Machine-learning estimates, not calculations

Q: What does ML-predicted r2SCAN+rVV10 give for TiN(001) on Ta-ended Ta2B(001) (CuAl2 structure) (remark: this method has passed no lab check, and failed one on pairs that react)?
A: The interfacial work of separation is 3.8 J m⁻².

Q: What does ML-predicted r2SCAN+rVV10 give for the TaSe₃(101̄) [P2₁/m]/Mo₃Ga(111) [Pm3̄n] interface?
A: The interfacial work of separation is 2.18 J m⁻².

Task: estimate the ML-predicted r2SCAN+rVV10 result for the CuMnAs(001) [P4/nmm]/SrBi₂Ta₂O₉(100) [Cmc2₁] interface (remark: this method failed a lab check: work of separation).
Answer: interfacial work of separation 1.66 J m⁻²

Task: estimate the ML-predicted r2SCAN+rVV10 result for the ThO₂(111) [Fm3̄m]/Sr₄P₂O(001) [I4/mmm] interface.
Answer: interfacial work of separation 0.7 J m⁻²

Q: What does ML-predicted r2SCAN+rVV10 give for the PdSi(101) [Pnma]/Ag₂O(100) [Pn3̄m] interface (remark: this method failed a lab check: work of separation)?
A: The interfacial work of separation is 2.25 J m⁻².

Q: What does ML-predicted r2SCAN+rVV10 give for the ZrAl₃(001) [I4/mmm]/ErSb(100) [Fm3̄m] interface?
A: The interfacial work of separation is 1.48 J m⁻².

Q: What does ML-predicted r2SCAN+rVV10 give for P21 HfZrO4(001) [ferroelectric hafnia (100)] on R-3c GaF3(01-12)?
A: The interfacial work of separation is 1.96 J m⁻².

Task: estimate the ML-predicted r2SCAN+rVV10 result for the SrHg(111) [Pm3̄m]/YPt₂(111) [Fd3̄m] interface.
Answer: interfacial work of separation 2.48 J m⁻²

Q: What does ML-predicted r2SCAN+rVV10 give for I4/mcm Ta2Ni(110) on P42/mnm IrO2(100)?
A: The interfacial work of separation is 5.59 J m⁻².

Q: What does ML-predicted r2SCAN+rVV10 give for the Sm₂O₂Te(102) [I4/mmm]/La₂GeI₂(0001) [R3̄m] interface?
A: The interfacial work of separation is 0.25 J m⁻².

Q: What does ML-predicted r2SCAN+rVV10 give for V(110) on MoC(10−10) (tungsten carbide structure) (remark: this method has passed no lab check, and failed one on pairs that react)?
A: The interfacial work of separation is 6.78 J m⁻².

Q: What does ML-predicted r2SCAN+rVV10 give for the Zr₃AlN(001) [Cmcm]/Rh(110) [Fm3̄m] interface?
A: The interfacial work of separation is 5.12 J m⁻².

Q: What does ML-predicted r2SCAN+rVV10 give for the BaMg₂Sb₂(0001) [P3̄m1]/LiI(100) [Fm3̄m] interface?
A: The interfacial work of separation is 0.44 J m⁻².

Task: estimate the ML-predicted r2SCAN+rVV10 result for the YB₄(100) [P4/mbm]/Ge₂As₂Te₅(0001) [P3̄m1] interface (remark: this method failed a lab check: work of separation).
Answer: interfacial work of separation 1.87 J m⁻²

Task: estimate the ML-predicted r2SCAN+rVV10 result for the Ni₃Sn₄(201̄) [C2/m]/Mo(111) [Im3̄m] interface.
Answer: interfacial work of separation 3.61 J m⁻²

Task: estimate the ML-predicted r2SCAN+rVV10 result for the TiIr₃(111) [Pm3̄m]/Co₂FeAl(100) [Fm3̄m] interface.
Answer: interfacial work of separation 4.55 J m⁻²

Task: estimate the ML-predicted r2SCAN+rVV10 result for the CuInTe₂(001) [I4̄2d]/NaI(100) [Fm3̄m] interface.
Answer: interfacial work of separation 0.16 J m⁻²

Task: estimate the ML-predicted r2SCAN+rVV10 result for the MoO₂(100) [P4₂/mnm]/TiIr₃(111) [Pm3̄m] interface.
Answer: interfacial work of separation 2.76 J m⁻²

Task: estimate the ML-predicted r2SCAN+rVV10 result for I4/m Hf5Te4(100) on P63/mmc V2GaC(0001).
Answer: interfacial work of separation 2.1 J m⁻²

Q: What does ML-predicted r2SCAN+rVV10 give for the GaN(101̄0) [P6₃mc]/Rh₂O₃(100) [Pbcn] interface?
A: The interfacial work of separation is 2.23 J m⁻².

Task: estimate the ML-predicted r2SCAN+rVV10 result for the Cu₁₅Si₄(100) [I4̄3d]/RhSi(100) [P2₁3] interface.
Answer: interfacial work of separation 2.85 J m⁻²

Task: estimate the ML-predicted r2SCAN+rVV10 result for Pnma GeSe(100) on P4/nmm WO3(001).
Answer: interfacial work of separation 0.26 J m⁻²

Task: estimate the ML-predicted r2SCAN+rVV10 result for the KErS₂(101̄4) [R3̄m]/La₂O₂Te(103) [I4/mmm] interface.
Answer: interfacial work of separation 1.08 J m⁻²

Q: What does ML-predicted r2SCAN+rVV10 give for the Ca(110) [Fm3̄m]/La(0001) [P6₃/mmc] interface?
A: The interfacial work of separation is 1.25 J m⁻².